| Crystal | Symmetry | Theory | ΔHf [eV/atom] |
|---|---|---|---|
| ordered Gd₂SiI₀.₈Cl₁.₂ | No. 166 | ML-r2SCAN+rVV10 | -1.61 |
| Ba₂Al₇Si | No. 115 | ML-r²SCAN | -0.26 |
| SrScCuAl₇ | No. 99 | ML-r²SCAN | -0.31 |
| KNaPuCl6 | P-31c | ML-r2SCAN+U | -2.14 |